Predictions of a model fitted to DFT for possibly hypothetical materials (not simulated directly)

We ran ML-r2SCAN+rVV10 with HSE06 band edges on cubic CaS(100) covered by hexagonal NbSi2(10-10), fit 2 (remark: this method failed a lab check) and found that its electron barrier is 0.86 eV.